Output of a DFT surrogate for possibly hypothetical materials (not first-principles results).

We ran ML-r2SCAN+rVV10 with HSE06 band edges on the YOF(0001) (R3̄m)/Si₂CN₄(100) (Aea2) heterojunction and found that its valence offset (film less substrate) is -1.1 eV.
When I4/mmm OsAl2(001) on P63/m Ba4Ta2O9(10-10) is calculated with ML-r2SCAN+rVV10 with HSE06 band edges, the valence offset (film less substrate) is 3.3 eV.
We ran ML-r2SCAN+rVV10 with HSE06 band edges on the InSb(110) (F4̄3m)/Cu₂SnS₃(010) (Cc) heterojunction and found that its valence offset (film less substrate) is 0.3 eV.
We ran ML-r2SCAN+rVV10 with HSE06 band edges on the SrNiF₆(101̄0) (R3̄m)/GeO₂(101̄0) (P3₁21) heterojunction, fit 2 and found that its valence offset (film less substrate) is -1.1 eV.
When the MoTe₂(0001) (P6₃/mmc)/PbZrO₃(011) (Pbam) heterojunction is calculated with ML-r2SCAN+rVV10 with HSE06 band edges, the valence offset (film less substrate) is 1.4 eV.
We ran ML-r2SCAN+rVV10 with HSE06 band edges on the Cu₂ZnSnS₄(100) (I4̄)/La₂Hf₂O₇(110) (Fd3̄m) heterojunction and found that its valence offset (film less substrate) is 1.9 eV.
When the CuBr(100) (F4̄3m)/BaMoO₄(001) (I4₁/a) heterojunction is calculated with ML-r2SCAN+rVV10 with HSE06 band edges, the valence offset (film less substrate) is 3.3 eV.
When the BeTe(110) (F4̄3m)/BaSnO₃(100) (Pm3̄m) heterojunction is calculated with ML-r2SCAN+rVV10 with HSE06 band edges, the valence offset (film less substrate) is 2.5 eV.
We ran ML-r2SCAN+rVV10 with HSE06 band edges on I41/a BaWO4(001) on P212121 BaSiO3(001) and found that its valence offset (film less substrate) is -0.5 eV.
We ran ML-r2SCAN+rVV10 with HSE06 band edges on the PbTi₃O₇(001) (P2₁/m)/BaCu₂Se₂(100) (Pnma) heterojunction and found that its valence offset (film less substrate) is -2.1 eV.
We ran ML-r2SCAN+rVV10 with HSE06 band edges on the KBr(110) (Fm3̄m)/KO(111) (Cmce) heterojunction and found that its valence offset (film less substrate) is -2.5 eV.
When the BeO(112̄0) (P6₃mc)/CoAsS(010) (Pca2₁) heterojunction is calculated with ML-r2SCAN+rVV10 with HSE06 band edges, the valence offset (film less substrate) is -2.5 eV.